Values estimated by a neural network for possibly hypothetical materials

With ML-DFT (r2SCAN), we obtain for Ba4RuIr2O10 (Cmc21) an elastic modulus c$_{13}$ of 71 GPa.

With ML-r2SCAN+U, we obtain for Ba$_{3}$CoRuO$_{6}$ (C2/c) a phonon free energy at 50 K of 49.1 meV atom⁻¹.

With ML-r2SCAN with HSE06's shift, we obtain for HfZnO$_{x}$ glass (Hf:Zn = 62:38) (remark: a learned potential made the glass; this method failed a lab check) a refractive index at a wavelength of 633 nm of 2.051.

Calculations on Na15Li5Mg4Zn4As12 (I4mm) with ML-r2SCAN+rVV10 and r2SCAN yield a highest electromechanical coupling k² in the thickness-shear mode of 0.9 %.

With ML-r2SCAN+rVV10, we obtain for C$_{12}$H$_{12}$Br$_{2}$CdN$_{2}$ (C2/c) an estimated spin-orbit-corrected direct band-gap energy of 2.97 eV.

With ML-DFT (r2SCAN), we obtain for CePF (P4/nmm) a cohesive energy per atom of 5.54 eV atom⁻¹.

With ML-DD-r2SCANH with spin-orbit coupling, we obtain for ordered Mg$_{0.5}$Hg$_{0.5}$GeSb$_{2}$ (I$\bar{4}$) a DD-r²SCANH E$_{g}$(min. direct) − E$_{g}$(fundamental) of 0.004 eV.

With ML-DFT (r2SCAN), we obtain for Sc6MnHf2 (P-6m2) an atomization energy per atom with SOC of 4.36 eV atom⁻¹.